Calculated results with some random noise added

{"formula": "anatase TiO2", "case": "complex of a vacant O site and Nb at a site normally held by Ti at nearest-neighbour separation", "xc": "approximate HSE06", "association energy for Nb_Ti(+1) + v_O(+2) → Nb_Ti–v_O(+3) [eV]": -0.47}
{"formula": "hafnon, HfSiO4", "case": "nearest-neighbor pair of N substituting for O and La substituting for Hf", "xc": "approximate HSE06", "remark": "La_Hf–N_O(+4) may not be converged; the host may rearrange around La_Hf–N_O(+4); N_O(+5) may not be converged; the host may rearrange around N_O(+5)", "defect-pair binding energy for La_Hf(-1) + N_O(+5) → La_Hf–N_O(+4) [eV]": 1.71}
{"formula": "monoclinic HfO2", "case": "Sn on Hf's site next to interstitial F", "xc": "approximate HSE06", "remark": "Sn_Hf–F_i can rearrange into a lower defect; the host may rearrange around F_i(0); F_i can rearrange into a lower defect", "binding energy, neutral complex from neutral partners [eV]": 0.08}
{"formula": "crystalline InGaZnO4, with Ga and Zn ordered in rows", "case": "complex of an Al atom occupying a Ga site and a H atom at an interstitial site", "xc": "approximate HSE06", "binding energy evaluated at the conduction band's bottom [eV]": -0.01}
{"formula": "hexagonal La2O3", "sg": "P-3m1", "case": "substitutional Zr on the La site immediately neighbouring the Y-on-La substitution", "xc": "approximate HSE06", "remark": "a level of Y_La(-1) may be missing", "binding energy (Fermi level at the conduction band's bottom) [eV]": 0.2}
{"formula": "zinc-blende GaP", "case": "phosphorus vacancy beside a nitrogen atom occupying a phosphorus site", "xc": "approximate HSE06", "remark": "N_P–v_P can rearrange into a lower defect; v_P can rearrange into a lower defect", "complex binding energy for total charge -1 [eV]": 0.46}
{"formula": "α-quartz SiO2", "case": "first-neighbour pair formed by a single As atom replacing Si and the Hf_Si substitutional defect", "xc": "approximate HSE06", "remark": "As_Si–Hf_Si(-1) has rearranged away from the named sites; the host may rearrange around As_Si–Hf_Si(-1)", "+1/-1 charge-state transition energy above the VBM [eV]": 4.63}
{"formula": "rutile SnO2", "sg": "P42/mnm", "case": "Al on Sn's site next to Al on Sn's site", "xc": "approximate HSE06", "location of ε(+1/0) above the valence band edge [eV]": 0.01}
{"formula": "wurtzite AlN", "sg": "P63mc", "case": "Sc on Al's site next to a vacancy of Al", "xc": "approximate HSE06", "remark": "Sc_Al–v_Al can rearrange into a lower defect; v_Al can rearrange into a lower defect", "binding energy (positive if they attract) (Sc_Al(0) + v_Al(-1) → Sc_Al–v_Al(-1)) [eV]": 0.23}
{"formula": "rutile GeO2", "case": "As_Ge-N_O complex", "xc": "approximate HSE06", "remark": "As_Ge–N_O(+4) has rearranged away from the named sites; As_Ge–N_O(+4) may not be converged", "+4/+1 level relative to the VBM [eV]": 0.18}
{"formula": "silicon", "case": "Ni interstitial next to S occupying one Si site", "xc": "approximate HSE06", "thermodynamic +1/0 level above the valence band [eV]": -0.11}
{"formula": "Al2O3", "case": "Fe interstitial with charge +2, corundum", "xc": "approximate HSE06", "remark": "At the highest saddle the closed shell isn't the lowest electronic state; If the spin changes on the way, to 4 unpaired electrons, the barrier in r2SCAN could be as low as 3.06 eV; If the spin changes on the way, to 4 unpaired electrons, the barrier in HSE06 could be as low as 2.54 eV; If the spin changes on the way, to 2 unpaired electrons, the barrier in r2SCAN in the smaller cell could be as low as 3.61 eV", "migration barrier (along [0 0 1]) [eV]": 4.82}
{"formula": "alpha-GaN", "case": "Mn on Ga's site next to O on N's site", "xc": "approximate HSE06", "binding energy evaluated at the valence band's top [eV]": -0.9}
{"formula": "orthorhombic Si2N2O", "case": "N on the O site next to a H atom at an interstitial site", "xc": "approximate HSE06", "binding energy (positive if they attract) (between neutral defects) [eV]": 5.22}
{"formula": "fluorite CaF2", "case": "substitutional O on the F site with one O atom in place of a host F atom as its nearest neighbour", "xc": "approximate HSE06", "+2/+1 level, VBM-referenced [eV]": 2.12}
{"formula": "wurtzite ZnO", "sg": "P63mc", "case": "substitutional Si on the Zn site and Si substituting for Zn on neighbouring sites", "xc": "approximate HSE06", "remark": "Si_Zn–Si_Zn(+4) may not be converged", "binding energy (positive if they attract) (Fermi level at the conduction band's bottom) [eV]": -2.27}